Values estimated by a neural network for real and hypothetical materials (not first-principles results):

| crystal | symmetry | method | interband contribution to ε$_2$ at 1.5 eV |
|---|---|---|---|
| Sn$_4$AlIr$_3$La$_2$ | Amm2 | ML-DFT (r2SCAN) | 18 |
| Ag$_5$Ge$_3$ | I-4m2 | ML-DFT (r2SCAN) | 32 |